Machine-learning estimates, not calculations

| compound | functional | remark | work of separation [J/m²] |
|---|---|---|---|
| P63/mmc AlTi4N3(0001) on R-3m NaLuS2(0001) | estimated r2SCAN+rVV10 | this method failed a lab check: work of separation | 0.74 |
| C2/m NbTe2(20-1) on P63/mmc Zr(0001) | estimated r2SCAN+rVV10 | - | 2.12 |
| Im-3m W(111) on Pm-3m TlBr(110) | estimated r2SCAN+rVV10 | this method failed a lab check: work of separation | 1.33 |
| P4132 Mo3Al2C(100) on P6/mmm YCu5(10-10) | estimated r2SCAN+rVV10 | - | 3.41 |